Machine-learning estimates, not calculations

compound & theory & remark & work of separation [J/m²] \\
\hline
Fe(110)–NaCl(001) interface & ML-estimated r²SCAN+rVV10 & this method failed a lab check: a work of adhesion's change between two substrates & 0.5 \\
AlInN₂(100) [wurtzite (11-20)] on BaO(100) & ML-estimated r²SCAN+rVV10 & - & 2.1 \\
TeO₂(100) on ThS₂(011) & ML-estimated r²SCAN+rVV10 & - & 0.9 \\
CdF₂(111) on Al₅C₃N(0001) & ML-estimated r²SCAN+rVV10 & - & 0.9 \\
P63/mmc Co(0001) on Cmcm NiB(010) & ML-estimated r²SCAN+rVV10 & - & 3.7 \\
Pt₂Ge₃(201) on Mo(100) & ML-estimated r²SCAN+rVV10 & - & 4 \\
MnTe(10-10) on cubic LaAlO₃(110) & ML-estimated r²SCAN+rVV10 & - & 0.5 \\
Ta(100) on HfSiO₄(110) & ML-estimated r²SCAN+rVV10 & this method failed a lab check: work of separation & 1.7 \\
CaAgP(10-10) on cubic CdS(111)B & ML-estimated r²SCAN+rVV10 & - & 1.4 \\
Nb(110) on Cr(111) & ML-estimated r²SCAN+rVV10 & - & 3.6 \\
Fm-3m Al(111) on Ccce AuSn4(001) & ML-estimated r²SCAN+rVV10 & - & 1.1 \\
GeF₂(101) on MoSe₂(0001) & ML-estimated r²SCAN+rVV10 & - & 0.2 \\
In(001) on WC(10-10) & ML-estimated r²SCAN+rVV10 & - & 1.8 \\
Fm-3m Ni(100) on R-3m Y2C(10-14) & ML-estimated r²SCAN+rVV10 & - & 3 \\
Nb₃Te₄(10-10) on GeS(100) & ML-estimated r²SCAN+rVV10 & this method failed a lab check: work of separation & 0.8 \\
HoMg(100) on TaN(10-11) [P-62m] & ML-estimated r²SCAN+rVV10 & - & 3.3 \\
LiGa(111) on PtSe₂(0001) & ML-estimated r²SCAN+rVV10 & - & 0.8 \\
Zn(0001) on Zr₅Si₃(10-10) & ML-estimated r²SCAN+rVV10 & - & 2.9 \\
CoSn(10-10) on MnPt(110) & ML-estimated r²SCAN+rVV10 & - & 3.6 \\
Nb₃Ge(111) on Ti(0001) & ML-estimated r²SCAN+rVV10 & - & 4.1 \\
F-43m CdTe(110) on C2/m HgCdO2(010) & ML-estimated r²SCAN+rVV10 & - & 0.7 \\
Ca(001)–Mo-ended MoB₂(0001) interface & ML-estimated r²SCAN+rVV10 & this method has passed no lab check, and failed one on pairs that react & 2.1 \\
P4/nmm PaAs2(001) on P4/nmm AgLaOS(102) & ML-estimated r²SCAN+rVV10 & this method failed a lab check: work of separation & 1.7 \\
I41md TaP(001) on Pm-3m HoMg(110) & ML-estimated r²SCAN+rVV10 & - & 3.5 \\